Machine-learning estimates, not calculations

Compound & Method & Work of separation [J/m²] \\
\hline
rhombohedral GeTe (11$\bar{2}$0) covered by Ba$_2$OTe (001) & ML-predicted r²SCAN+rVV10 & 0.38 \\